# ML estimates for known or invented materials (not first-principles results)

ML-r²SCAN run on orthorhombic ZrB (Pnma) (remark: probably metallic, and in good metals electrons carry most of the heat) finished: κ_min = 1.71 W/mK
ML-r²SCAN run on trigonal ScHf₃C₂S₂ (P3m1) (remark: probably metallic, and in good metals electrons carry most of the heat) finished: κ_min = 1.23 W/mK
ML-r²SCAN run on orthorhombic La₄ZnSn₈ (Pmm2) finished: root-mean-square Fermi velocity = 5.76 ×10⁵ m/s
ML-r2SCAN+rVV10 run on NH4PO2Br2 (Cc) finished: conduction-band effective mass along c = 0.50 m_e
ML-r²SCAN run on Ga3AuS6 (P-1), at 300 K finished: lattice thermal conductivity at a grain size of 100 nm = 2.74 W/mK
ML-r²SCAN run on Ca4YZn3Pd2Au2 (P3m1) finished: bulk resistivity × electron mean free path = 15.8 ×10⁻¹⁶ Ω m²
ML-r2SCAN+rVV10 with HSE06 band edges run on cubic CaSe (Fm3̄m), Tl_Ca center, in the growth that favours it most (remark: further charges may be stable) finished: formation energy in the -1 charge state with the Fermi level at the valence band maximum = 2.27 eV
ML-r²SCAN run on triclinic Hf₃Al₃FeAs₃Pt₁₅ (P1̄) finished: interband contribution to ε_2 at 2 eV = 24.5
ML-r²SCAN run on orthorhombic YRuGa₂ (Pnma) finished: light transmittance τ_v of a 10 nm layer = 22.4 %
ML-r²SCAN run on Zn13Al3 (Amm2) finished: volume-normalized absorption cross section of a small nanosphere in water (400–700 nm) = 4.90 μm²/μm³
ML-r²SCAN run on Hf6Co5Ni (Immm) finished: R at λ = 550 nm = 43.2 %
ML-r2SCAN+rVV10 shifted to the HSE06 gap run on orthorhombic SrBi₂S₄ (Cmcm) finished: real part of the refractive index for E ∥ c at 589 nm = 3.74